| crystal | space group | theory | remark | highest zone-center phonon frequency [cm⁻¹] |
|---|---|---|---|---|
| ReFe6B3 | P63mc | ML-r2SCAN meta-GGA | without LO-TO splitting | 664 |
| tricalcium divanadate (Ca3V2O8) | C2 | ML-r2SCAN meta-GGA | without LO-TO splitting | 906 |
| LiCuFeSnS4 | I-4 | ML-r2SCAN meta-GGA | without LO-TO splitting | 362 |
| FeBi2O7 | P21/m | ML-r2SCAN+U | without LO-TO splitting | 720 |
| RhSn4 | Ccce | ML-r2SCAN meta-GGA | without LO-TO splitting | 186 |
| Ba2(SO4)F2 | I4/mmm | ML-r2SCAN meta-GGA | without LO-TO splitting | 1103 |
| Bi8As8O23 | P1 | ML-r2SCAN meta-GGA | without LO-TO splitting | 777 |
| BaRuTeO6 | P312 | ML-r2SCAN meta-GGA | without LO-TO splitting | 672 |
| GdMg2In3O8 | Imma | ML-r2SCAN meta-GGA | without LO-TO splitting | 641 |
| BaCa2(PO4)2 | R-3m | ML-HSE06 hybrid DFT | without LO-TO splitting | 1090 |
| InMoO3 | P-1 | ML-DFT (PBEsol) | without LO-TO splitting | 684 |
| MnMo2S6 | C2 | ML-r2SCAN+rVV10 | without LO-TO splitting | 441 |
| HfNiGe | Pnma | ML-r2SCAN meta-GGA | without LO-TO splitting | 274 |
| copper aluminium ditelluride (CuAlTe2) | Pca21 | ML-r2SCAN+rVV10 | without LO-TO splitting | 332 |
| Ca3Zn10Sb2S16 | Cmmm | ML-r2SCAN meta-GGA | without LO-TO splitting | 377 |
| CoAlNbO5 | C2/c | ML-r2SCAN meta-GGA | without LO-TO splitting | 889 |
| Bi3Mn2AsSeS7 | Cm | ML-r2SCAN+rVV10 | without LO-TO splitting | 320 |
| Sr2YMoO6 | C2/m | ML-r2SCAN+U | without LO-TO splitting | 800 |
| TlInO2 | R-3m | ML-r2SCAN meta-GGA | without LO-TO splitting | 502 |
| Cu2Ni3TiS8 | R3m | ML-r2SCAN meta-GGA | without LO-TO splitting | 418 |
| rubidium hexachlorotitanate(IV) (Rb2TiCl6) | P63mc | ML-r2SCAN meta-GGA | without LO-TO splitting | 363 |
| Na3BiCa2O6 | C2/m | ML-r2SCAN meta-GGA | without LO-TO splitting | 531 |
| C13H10N4O | P-1 | ML-r2SCAN+rVV10 | without LO-TO splitting | 3303 |
| Y3AsS3 | I4132 | ML-r2SCAN meta-GGA | without LO-TO splitting | 301 |